Output of a DFT surrogate for possibly hypothetical materials (not calculations)

formula; symmetry; case; method; remark; formation energy (charge +2, Fermi level at VBM) [eV]
Mg3MoN4; P2/c, no. 13; N_{i} defect, growth conditions giving the lowest defect formation energy; ML-r2SCAN with HSE06 band edges; further charges may be stable; 2.69
Ag2MgSiS4; I-4, no. 82; N_{S} defect, growth conditions giving the lowest defect formation energy; ML-r2SCAN with HSE06 band edges; further charges may be stable; 3.23
Be3Zn2Cu4HgTe8; P-1, no. 2; Te_{i} defect, growth conditions giving the lowest defect formation energy; ML-r2SCAN+rVV10 with HSE06 band edges; further charges may be stable; 2.64
Bi12GeO20; P-1, no. 2; V_{Bi} defect, growth conditions giving the lowest defect formation energy; ML-r2SCAN with HSE06 band edges; further charges may be stable; 1.94
BaF2; Fm-3m, no. 225; Na_{Ba} defect, growth conditions giving the lowest defect formation energy; ML-r2SCAN with HSE06 band edges; further charges may be stable; 0.86
Ga8SbAs7; F-43m, no. 216; V_{Sb} defect, growth conditions giving the lowest defect formation energy; ML-r2SCAN with HSE06 band edges; further charges may be stable; 2.26
K3NbO4; P2/c; Nb vacancy, in the growth that favours it most; ML-r2SCAN with HSE06 band edges; further charges may be stable; 1.77
W2O3(PO4)2; Pnma; Si on O's site, in the growth that favours it most; ML-r2SCAN with HSE06 band edges; further charges may be stable; -0.99
Bi3BS6; Cmc21; interstitial B, in the growth that favours it most; ML-r2SCAN with HSE06 band edges; further charges may be stable; -0.51
La2Ti2HfO9; C2/m, no. 12; Ti_{Hf} defect, growth conditions giving the lowest defect formation energy; ML-r2SCAN with HSE06 band edges; further charges may be stable; -0.76
Mg2P2Se6; R-3, no. 148; Sb_{Se} defect, growth conditions giving the lowest defect formation energy; ML-r2SCAN+rVV10 with HSE06 band edges; further charges may be stable; 0.95
AgMg2AlSe4; I-42m, no. 121; V_{Al} defect, growth conditions giving the lowest defect formation energy; ML-r2SCAN+rVV10 with HSE06 band edges; further charges may be stable; 1.56
Sr2As2O7; C2/m; As on Sr's site, in the growth that favours it most; ML-r2SCAN with HSE06 band edges; further charges may be stable; -2.28
NaYO2; C2/c, no. 15; Y_{Na} defect, growth conditions giving the lowest defect formation energy; ML-r2SCAN with HSE06 band edges; further charges may be stable; -7.25
Cs6Ge2O7; P2_1/c, no. 14; V_{Ge} defect, growth conditions giving the lowest defect formation energy; ML-r2SCAN with HSE06 band edges; further charges may be stable; 0.26
FrLiZnGa4S8; I-4m2; Fr on S's site, in the growth that favours it most; ML-r2SCAN with HSE06 band edges; further charges may be stable; -0.27
Ga2AsP; P-4m2; interstitial As, in the growth that favours it most; ML-r2SCAN with HSE06 band edges; further charges may be stable; 3.24
CaLiSbTe3; P2_1/m, no. 11; Te_{i} defect, growth conditions giving the lowest defect formation energy; ML-r2SCAN+rVV10 with HSE06 band edges; further charges may be stable; 0.63
Li5TaS5; C2/m; S vacancy, in the growth that favours it most; ML-r2SCAN with HSE06 band edges; further charges may be stable; -2.43
MgHg2CdS4; I-42m; V on Mg's site, in the growth that favours it most; ML-r2SCAN+rVV10 with HSE06 band edges; further charges may be stable; -1.12
C15H9NO3; P6_3, no. 173; H_{i} defect, growth conditions giving the lowest defect formation energy; ML-r2SCAN with HSE06 band edges; further charges may be stable; -0.27
Mg2HgSe3; Cc; Hg vacancy, in the growth that favours it most; ML-r2SCAN+rVV10 with HSE06 band edges; further charges may be stable; 1.23
AgAlGeS4; I-4, no. 82; V_{Ge} defect, growth conditions giving the lowest defect formation energy; ML-r2SCAN with HSE06 band edges; further charges may be stable; 0.74
K3Sr3Y2BP6; P-4, no. 81; Co_{Y} defect, growth conditions giving the lowest defect formation energy; ML-r2SCAN with HSE06 band edges; further charges may be stable; 1.65